Surrogate-model predictions

Within estimated r2SCAN+rVV10, cubic YB12(111)/rhombohedral Ba3Nb2O8(0001) (remark: this method failed a lab check: work of separation) is found to have a work of separation of 0.42 J/m².
Within estimated r2SCAN+rVV10, monoclinic Ta2Se3(10-1)/cubic MgAu(100) is found to have a work of separation of 1.22 J/m².
Within estimated r2SCAN+rVV10, tetragonal MoSi2(001)/bcc Na(110) is found to have a work of separation of 1.46 J/m².
Within estimated r2SCAN+rVV10, monoclinic MoO2(100)/tetragonal Pd4S(110) is found to have a work of separation of 1.75 J/m².